Approximate values from a learned model for known or invented materials (not calculations):

We ran ML-r²SCAN on Mn5Ga3 (space group Cmmm) and found that its second-order elastic constant C12 is 59 GPa.
We ran ML-r²SCAN on Rh8La (space group I4/mmm) and found that its second-order elastic constant C12 is 117 GPa.
When Na2MgGeS4 (space group R3c) is calculated with ML-r²SCAN, the second-order elastic constant C12 is 21 GPa.
When Li3Al (space group Pmmn) is calculated with ML-r²SCAN, the second-order elastic constant C12 is 10 GPa.
When Ti4Nb12VMo (space group P-3m1) is calculated with ML-r²SCAN, the second-order elastic constant C12 is 132 GPa.
We ran ML-r²SCAN on Ti4MoC5 (space group C2/m) and found that its second-order elastic constant C12 is 142 GPa.
When Rh5IrMn4 (space group P4/mmm) is calculated with ML-r²SCAN, the second-order elastic constant C12 is 138 GPa.
We ran ML-r²SCAN on SrIn4O7 (space group C2/c) and found that its second-order elastic constant C12 is 76 GPa.
When MgHfRhCu (space group Pmna) is calculated with ML-r²SCAN, the second-order elastic constant C12 is 96 GPa.
When RuIrReGe (space group F-43m) is calculated with ML-r²SCAN, the second-order elastic constant C12 is 240 GPa.
When Zr2CrIn3 (space group R-3m) is calculated with ML-r²SCAN, the second-order elastic constant C12 is 56 GPa.
When Ho4Te16Os3Ru (space group Cmmm) is calculated with ML-r²SCAN, the second-order elastic constant C12 is 29 GPa.
We ran ML-r2SCAN+rVV10 on CoSeCl (space group P4/nmm) and found that its second-order elastic constant C12 is 39 GPa.
When La4SiAsTe2 (space group P2/m) is calculated with ML-r2SCAN+rVV10, the second-order elastic constant C12 is 33 GPa.
When Y2Sc5Ni3 (space group Cmc2_1) is calculated with ML-r²SCAN, the second-order elastic constant C12 is 54 GPa.
When Er2Sb2In (space group P4/mbm) is calculated with ML-r²SCAN, the second-order elastic constant C12 is 49 GPa.
We ran ML-r²SCAN on Fe3Y13O24 (space group P1) and found that its second-order elastic constant C12 is 114 GPa.
When Ca12LaMg2Bi10Au5 (space group P4/mmm) is calculated with ML-r²SCAN, the second-order elastic constant C12 is 28 GPa.
We ran ML-r²SCAN on Sc6AsS5 (space group C2/m) and found that its second-order elastic constant C12 is 54 GPa.
We ran ML-r²SCAN on TiNbSi (space group P-62m) and found that its second-order elastic constant C12 is 119 GPa.
We ran ML-r2SCAN+rVV10 and r2SCAN on Hg2ZrS3 (space group Cmc2_1) and found that its second-order elastic constant C12 is 31 GPa.
When NiIr5Ga6 (space group P2/m) is calculated with ML-r²SCAN, the second-order elastic constant C12 is 173 GPa.
We ran ML-r²SCAN on GeZr2Ir2 (space group I4/mmm) and found that its second-order elastic constant C12 is 174 GPa.
We ran ML-r²SCAN on Ba3Ca9ZnIn4Ga12Ni3 (space group Cmm2) and found that its second-order elastic constant C12 is 26 GPa.
When Cu2CdSnTcSe3 (space group Cm) is calculated with ML-r2SCAN+rVV10, the second-order elastic constant C12 is 47 GPa.
When ZnPt2RuS6 (space group Cmmm) is calculated with ML-r²SCAN, the second-order elastic constant C12 is 75 GPa.
We ran ML-r²SCAN on Al3Fe6SiSn3 (space group P2/m) and found that its second-order elastic constant C12 is 68 GPa.
We ran ML-r2SCAN+U on CaAl5O7 (space group P2_1/m) and found that its second-order elastic constant C12 is 78 GPa.
When Ba2NiRhGa6 (space group R-3m) is calculated with ML-r²SCAN, the second-order elastic constant C12 is 48 GPa.
When YNb3(VO4)6 (space group R3) is calculated with ML-r²SCAN, the second-order elastic constant C12 is 22 GPa.
When Sr5HfPb2O10 (space group R-3m) is calculated with ML-r²SCAN, the second-order elastic constant C12 is 69 GPa.
When ZrPd2Ni4Si4 (space group I-42m) is calculated with ML-r²SCAN, the second-order elastic constant C12 is 134 GPa.